Compound	Space group	Case	Theory	Remark	Result
BaAl2(P2O7)2	P-1	Fe(Al) defect	ML-HSE06	further charges may be stable	ε(-/0) − Ev 4.04 eV
crystalline TiWC2 electrode on amorphous HfO2, with 2 O/nm² at the interface	-	-	ML-r²SCAN	a learned potential made the glass; this method failed a lab check	effective work function (EWF) 5.13 eV
KLi3PtO4	P-1	(001) slab, from the bulk band edges	ML-HSE06	-	E_vac − E_VBM 3.06 eV
InPd4Al8	I4/mmm	-	ML-r²SCAN	-	ωp 4.69 eV